Estimates, from a fitted model

Columns: ML-estimated bandgap [eV]; ML-estimated bulk modulus [GPa]; ML-estimated melting temperature [K]; ML-estimated enthalpy of formation [eV per atom]; ML-estimated static dielectric constant
NaBi0.94K0.06Se2: 0.67 37 1106 -0.73 48.6
VH5N0.22P0.78O3: 2.7 28 613 -1.19 6.1
O5Rb2: 2.0 18 618 -0.81 6.0
CuIn0.45Ga0.55Se2: 1.3 61 1250 -0.55 11.3
AlAs0.07Sb0.93: 1.6 58 1274 -0.28 11.8
FeGa2.7Al0.3: 0.39 100 1042 -0.21 35.1
NiSiN2: 2.2 190 1818 -0.65 11.7
CuPrMnS3: 1.8 67 1388 -1.42 17.7
BiAgO2: 2.1 63 1201 -0.85 18.5
NaMgP0.98Al0.02 (F-43m): 1.9 43 1326 -0.76 12.7
Ho4Si3S6O6: 3.7 90 1663 -2.66 11.8
PtV2O6: 1.2 100 1188 -1.87 18.2
Cu2TiLa2S4: 0.71 80 1639 -1.57 23.0
OsSi4P4: 1.8 130 1646 -0.45 17.1
Na0.1K1.9O: 3.0 32 989 -1.30 9.1
GeHg4S6 (Cc): 1.8 41 990 -0.29 18.6
CuSbSF2: 2.0 44 749 -1.36 25.6
SnK2I6: 1.5 11 668 -0.97 8.8
Ag2ZnCl4: 4.0 21 545 -0.98 6.8
Hf0.5Ge0.5N1.2: 2.7 200 1961 -1.01 20.3
AlAsS: 1.8 72 1246 -0.80 15.2
Nb3Ca2NaO10: 3.7 110 1714 -3.01 40.6
GeCl1.46F0.54: 4.2 14 376 -1.22 14.9
CNbS3: 1.4 33 1126 -0.62 11.6
PtAg2Te2: 0.23 62 997 -0.19 22.3
AlLi2CsS3: 4.5 27 1196 -1.56 8.0
Ba0.2SiPb1.8Se4: 1.6 30 1069 -0.61 36.7
RuCs2Cl6 (C2/m, No. 12): 1.6 12 752 -1.54 6.1
CdI0.8Br1.2: 4.0 20 787 -0.93 9.5
InCsBr3: 2.3 17 740 -1.45 10.5
DyGa3S6: 2.8 54 1348 -1.29 13.0
Na4Si8H10O13: 6.7 28 698 -1.86 4.65